Approximate values: calculated results with some random noise added.

The approximate DFT (r2SCAN) data give the transition level ε(-2/0) measured from the VBM for the Li-Y pair (Li(i)–Y(Hf)) in monoclinic HfO2 (remark: some electrons of Y_Hf–Li_i(-2) may be the host's own) as 4.88 eV.
The approximate hybrid DFT (HSE06) functional places the transition level ε(-2/0) measured from the VBM for the H-Al pair (H(i)–Al(Si)) in α-quartz SiO2 (remark: Al_Si–H_i(-2) is lower with its parts further apart) at 7.2 eV.
Modelling P on C's site next to S on C's site in C (Fd-3m) with approximate DFT (r2SCAN), one finds that the transition level ε(-2/-1) measured from the VBM is about 4.6 eV.
Going by approximate hybrid DFT (HSE06), the transition level ε(+1/+2) measured from the VBM for the Zn-Zn pair (Zn(In)–Zn(In)) in cubic In2O3 (remark: the host may rearrange around Zn_In–Zn_In(+2); the host may rearrange around Zn_In–Zn_In(+1)) should be about 0.03 eV.
The approximate hybrid DFT (HSE06) prediction for the transition level ε(-4/0) measured from the VBM of the vacancy-Si pair (V(Zr)–Si(Zr)) in monoclinic ZrO2 (P21/c) (remark: the host may rearrange around Si_Zr–v_Zr(0); Si_Zr–v_Zr(-4) may not be converged) is 1.4 eV.
Turning to the Zr-Si pair (Zr(Al)–Si(Al)) in sapphire (Al2O3) (remark: some electrons of Si_Al–Zr_Al(-3) may be the host's own; some electrons of Si_Al–Zr_Al(-4) may be the host's own), the approximate hybrid DFT (HSE06) transition level ε(-4/-3) measured from the VBM amounts to 7.78 eV.
As for the vacancy-C pair (V(O)–C(O)) in monoclinic ordered Hf0.5Zr0.5O2 (Pc, alloy with ordered site occupancy) (remark: the host may rearrange around C_O–v_O(+8); C_O–v_O(+8) may not be converged; the host may rearrange around C_O–v_O(+6); C_O–v_O(+6) may not be converged), the transition level ε(+6/+8) measured from the VBM with approximate hybrid DFT (HSE06) comes out at 1.92 eV.
Approximate hybrid DFT (HSE06) puts the transition level ε(-1/0) measured from the VBM for the Sn-P pair (Sn(Si)–P(Si)) in low quartz (SiO2) (remark: the host may rearrange around P_Si–Sn_Si(-1)) at 5.0 eV.
The approximate hybrid DFT (HSE06) transition level ε(-1/0) measured from the VBM for Y on Ca's site next to interstitial H in CaF2 (Fm-3m) (remark: the host may rearrange around Y_Ca–H_i(-1)) is 8.47 eV.
